Estimated by a model fitted to DFT

With ML-estimated r2SCAN+rVV10, we obtain for CaSnO3(10-14) (R-3) covered by AlAs(110) (F-43m) a work of separation W_sep of 1.9 J/m².

Calculations on DyCl3(010) (Cmcm) covered by CuS2(110) (Pa-3) with ML-estimated r2SCAN+rVV10 (remark: this method failed a lab check: work of separation) yield a work of separation W_sep of 0.2 J/m².

With ML-estimated r2SCAN+rVV10, we obtain for Ta(111) (Im-3m) covered by Bi2Ru2O7(111) (Fd-3m) a work of separation W_sep of 4.8 J/m².

With ML-estimated r2SCAN+rVV10, we obtain for YSi2(101) (I4_1/amd) covered by YCo5(10-10) (P6/mmm) a work of separation W_sep of 4.1 J/m².

With ML-estimated r2SCAN+rVV10, we obtain for BeO(10-10) (P6_3mc) covered by Pb(111) (Fm-3m) (remark: this method failed a lab check: work of separation) a work of separation W_sep of 0.5 J/m².

With ML-estimated r2SCAN+rVV10, we obtain for CdS(10-10) (P6_3mc) covered by PtSn(10-10) (P6_3/mmc) (remark: this method failed a lab check: work of separation) a work of separation W_sep of 0.7 J/m².

With ML-estimated r2SCAN+rVV10, we obtain for P-3m1 Ni2In3(01-11) on Fd-3m C(111) (remark: this method failed a lab check: work of separation) a work of separation W_sep of 2.8 J/m².

Calculations on Pm-3m ThRh3(100) on Fd-3m ZnAl2O4(100) with ML-estimated r2SCAN+rVV10 (remark: this method failed a lab check: work of separation) yield a work of separation W_sep of 2.6 J/m².

With ML-estimated r2SCAN+rVV10, we obtain for BaPd(010) (Cmcm) covered by TaRu(101) (P4/mmm) a work of separation W_sep of 2 J/m².

With ML-estimated r2SCAN+rVV10, we obtain for NiSi3P4(100) (I-42m) covered by HfSi(210) (Pnma) (remark: this method failed a lab check: work of separation) a work of separation W_sep of 2 J/m².

Calculations on ErMg(111) (Pm-3m) covered by Ir3Si(101) (I4/mcm) with ML-estimated r2SCAN+rVV10 yield a work of separation W_sep of 4.4 J/m².

Calculations on P4/nmm BiOCl(001) on P-3m1 Mg3Sb2(0001) with ML-estimated r2SCAN+rVV10 yield a work of separation W_sep of 0.5 J/m².

Calculations on VN(100) (Fm-3m) covered by PtSn2(111) (Fm-3m) with ML-estimated r2SCAN+rVV10 yield a work of separation W_sep of 0.9 J/m².

Calculations on BaO(100) (Fm-3m) covered by K(110) (Im-3m) with ML-estimated r2SCAN+rVV10 (remark: this method failed a lab check: work of separation) yield a work of separation W_sep of 0.2 J/m².

With ML-estimated r2SCAN+rVV10, we obtain for CaSe(100) (Fm-3m) covered by MgGeP2(001) (I-42d) a work of separation W_sep of 0.6 J/m².

With ML-estimated r2SCAN+rVV10, we obtain for ZrN(100) (Fm-3m) covered by VH2(110) (Fm-3m) a work of separation W_sep of 2.3 J/m².

Calculations on Ta(110) (Im-3m) covered by Pd2B(010) (Pnnm) with ML-estimated r2SCAN+rVV10 yield a work of separation W_sep of 4.3 J/m².

With ML-estimated r2SCAN+rVV10, we obtain for Na(100) (Im-3m) covered by NiAl(110) (Pm-3m) a work of separation W_sep of 1.2 J/m².

With ML-estimated r2SCAN+rVV10, we obtain for Nb(110) on OsB2(110) (ruthenium diboride structure) (remark: this method has passed no lab check, and failed one on pairs that react) a work of separation W_sep of 5 J/m².

With ML-estimated r2SCAN+rVV10, we obtain for GaGeTe(0001) (R-3m) covered by HoRh(100) (Pm-3m) (remark: this method failed a lab check: work of separation) a work of separation W_sep of 1.6 J/m².

Calculations on Pm-3m LuMg(100) on P-3m1 TiTe2(0001) with ML-estimated r2SCAN+rVV10 yield a work of separation W_sep of 1.9 J/m².

With ML-estimated r2SCAN+rVV10, we obtain for SrH2(100) (Pnma) covered by RbBr(100) (Fm-3m) a work of separation W_sep of 0.2 J/m².

With ML-estimated r2SCAN+rVV10, we obtain for RuAl(110) (Pm-3m) covered by PdCoO2(01-15) (R-3m) a work of separation W_sep of 3 J/m².

Calculations on LaYO3(001) (Pnma) covered by RbGeI3(110) (Pm-3m) with ML-estimated r2SCAN+rVV10 yield a work of separation W_sep of 0.4 J/m².

Calculations on PbO(100) (Pbcm) covered by Co2FeAl(111) (Fm-3m) with ML-estimated r2SCAN+rVV10 (remark: this method failed a lab check: work of separation) yield a work of separation W_sep of 1.1 J/m².

Calculations on PtSi(011) (Pnma) covered by IrGe(001) (Pnma) with ML-estimated r2SCAN+rVV10 yield a work of separation W_sep of 3.4 J/m².

With ML-estimated r2SCAN+rVV10, we obtain for I4/m Ti5Te4(110) on P-3m1 PtS2(0001) (remark: this method failed a lab check: work of separation) a work of separation W_sep of 0.5 J/m².

With ML-estimated r2SCAN+rVV10, we obtain for Pt2Si(101) (I4/mmm) covered by CaAg(010) (Cmcm) a work of separation W_sep of 2.3 J/m².

With ML-estimated r2SCAN+rVV10, we obtain for Sm2O2Se(01-11) (P-3m1) covered by NbN(100) (Fm-3m) (remark: this method failed a lab check: work of separation) a work of separation W_sep of 1.5 J/m².

With ML-estimated r2SCAN+rVV10, we obtain for BaAgSb(0001) (P6_3/mmc) covered by MoO2(10-1) (P2_1/c) (remark: this method failed a lab check: work of separation) a work of separation W_sep of 0.9 J/m².

Calculations on LaP(100) (Fm-3m) covered by ScRh3(100) (Pm-3m) with ML-estimated r2SCAN+rVV10 (remark: this method failed a lab check: work of separation) yield a work of separation W_sep of 3 J/m².

With ML-estimated r2SCAN+rVV10, we obtain for Y2Si2O7(010) (C2/m) covered by TaB(010) (Cmcm) (remark: this method failed a lab check: work of separation) a work of separation W_sep of 2.2 J/m².